Estimated by a model fitted to DFT

Task: estimate the surrogate r2SCAN+rVV10 result for the Li (110)/HfC (001) interface (remark: this method has passed no lab check, and failed one on pairs that react).
Answer: work of separation 1.75 J/m²